Estimated by a model fitted to DFT

{"formula": "PrNbO4(22-1) (C2/c)/CaF2(111) (Fm-3m) stack", "xc": "ML-predicted r²SCAN+rVV10", "interfacial work of separation [J/m^2]": 1.3}
{"formula": "P6/mmm ScB2(11-20) on Fm-3m Co2FeAl(111)", "xc": "ML-predicted r²SCAN+rVV10", "interfacial work of separation [J/m^2]": 4.1}
{"formula": "ZrSi2(010) (Cmcm)/TiAl3(112) (I4/mmm) stack", "xc": "ML-predicted r²SCAN+rVV10", "interfacial work of separation [J/m^2]": 3.5}
{"formula": "La(0001) (P63/mmc)/ZnF2(100) (P42/mnm) stack", "xc": "ML-predicted r²SCAN+rVV10", "remark": "this method failed a lab check: work of separation", "interfacial work of separation [J/m^2]": 2.9}
{"formula": "SrZrO3(010) (Pnma)/AgAlS2(101) (I-42d) stack", "xc": "ML-predicted r²SCAN+rVV10", "interfacial work of separation [J/m^2]": 1.2}
{"formula": "TmTl(110) (Pm-3m)/CrSb(0001) (P63/mmc) stack", "xc": "ML-predicted r²SCAN+rVV10", "interfacial work of separation [J/m^2]": 2}
{"formula": "Hf2N2S(0001) (P-3m1)/PtO2(100) (Pnnm) stack", "xc": "ML-predicted r²SCAN+rVV10", "interfacial work of separation [J/m^2]": 2.8}
{"formula": "Pnma Ir2Si(010) on F-43m GaSb(110)", "xc": "ML-predicted r²SCAN+rVV10", "remark": "this method failed a lab check: work of separation", "interfacial work of separation [J/m^2]": 2.3}
{"formula": "TiO(201) (C2/m)/LaP(100) (Fm-3m) stack", "xc": "ML-predicted r²SCAN+rVV10", "remark": "this method failed a lab check: work of separation", "interfacial work of separation [J/m^2]": 1.7}
{"formula": "Tc(10-10) (P63/mmc)/HfS2(0001) (P-3m1) stack", "xc": "ML-predicted r²SCAN+rVV10", "remark": "this method failed a lab check: work of separation", "interfacial work of separation [J/m^2]": 1.6}
{"formula": "Fm-3m LaTe(100) on Cmcm ZrSi2(010)", "xc": "ML-predicted r²SCAN+rVV10", "interfacial work of separation [J/m^2]": 2}
{"formula": "Pm-3m YAg(100) on P63/mmc Dy(0001)", "xc": "ML-predicted r²SCAN+rVV10", "interfacial work of separation [J/m^2]": 2.3}
{"formula": "W2C(010) (Pbcn)/V2C(110) (Pbcn) stack", "xc": "ML-predicted r²SCAN+rVV10", "interfacial work of separation [J/m^2]": 5.9}
{"formula": "Re(0001) bonded to MgAl2O4(001) (spinel structure)", "xc": "ML-predicted r²SCAN+rVV10", "remark": "this method failed a lab check: a work of adhesion's change between two substrates", "interfacial work of separation [J/m^2]": 0.9}
{"formula": "MoO2(010) (P21/c)/Pb(111) (Fm-3m) stack", "xc": "ML-predicted r²SCAN+rVV10", "interfacial work of separation [J/m^2]": 0.7}
{"formula": "I4/mcm TiSb2(112) on I4/mcm Mo5Si3(101)", "xc": "ML-predicted r²SCAN+rVV10", "interfacial work of separation [J/m^2]": 2.9}
{"formula": "TiB2(10-11) (P6/mmm)/SrAg5(10-10) (P6/mmm) stack", "xc": "ML-predicted r²SCAN+rVV10", "interfacial work of separation [J/m^2]": 2}
{"formula": "BiPO4(10-10) (P3121)/InSb(110) (F-43m) stack", "xc": "ML-predicted r²SCAN+rVV10", "interfacial work of separation [J/m^2]": 0.4}
{"formula": "P6/mmm ScB2(11-20) on C2/m Gd3BiO3(001)", "xc": "ML-predicted r²SCAN+rVV10", "remark": "this method failed a lab check: work of separation", "interfacial work of separation [J/m^2]": 1.6}
{"formula": "HoMg(100) (Pm-3m)/BaZnF4(110) (Cmc21) stack", "xc": "ML-predicted r²SCAN+rVV10", "remark": "this method failed a lab check: work of separation", "interfacial work of separation [J/m^2]": 2.8}
{"formula": "BaNbO3(111) (Pm-3m)/LuPd(111) (Pm-3m) stack", "xc": "ML-predicted r²SCAN+rVV10", "interfacial work of separation [J/m^2]": 2.9}
{"formula": "Pbcn Mo2C(101) on P-3m1 Pr2O2Se(0001)", "xc": "ML-predicted r²SCAN+rVV10", "remark": "this method failed a lab check: work of separation", "interfacial work of separation [J/m^2]": 2}
{"formula": "MgTe2(100) (Pa-3)/Ba2HfS4(001) (I4/mmm) stack", "xc": "ML-predicted r²SCAN+rVV10", "interfacial work of separation [J/m^2]": 0.6}
{"formula": "SrPd5(10-10) (P6/mmm)/NdGa2(0001) (P6/mmm) stack", "xc": "ML-predicted r²SCAN+rVV10", "interfacial work of separation [J/m^2]": 3.9}